Estimates, from a fitted model

compound | ML-estimated bulk modulus [GPa]
Ce₀.₇₃Nd₀.₂₇O₁.₉₅ [Fm3̄m] = 188
Co₃Zn [Pm3̄m] = 156
Ba2Cu5Te7 = 44.2
Ba(AgSb3)4 = 52
LiAlGe3O8 = 98
V2Sb [Fd-3m] = 123
P₂Te₃ = 27.5
Mn5Ge0.61P0.39B2 = 159
Mg2Se = 47.0
Al₂Li₂Se₃S = 44.3
Zr5Cd3 = 90
Ba₀.₉₅Cd₀.₀₅TeO₄ = 60
Ni₀.₂₄Mn₁.₇₆FeSbO₆ = 170
Ru₀.₉₃O₀.₉N₀.₁ = 266
As₄PH₄BrO₆ = 20.4
SnAlRbO₄ = 57